Neural-network predictions for real and hypothetical materials.

compound & symmetry & method & hole mass [m_e] \\
\hline
Cs$_{2}$ThIBr$_{5}$ & P1 & ML-r2SCAN+rVV10 & 2.95 \\
sodium cadmium gallium telluride NaCd$_{2}$GaTe$_{4}$ & I-4 & ML-r2SCAN+rVV10 & 0.63 \\
Y$_{6}$Si$_{5}$GeTe$_{3}$O$_{14}$ & P31m & ML-r²SCAN & 1.33 \\
KSrAsBr$_{6}$ & Pnma & ML-r2SCAN+rVV10 & 4.8 \\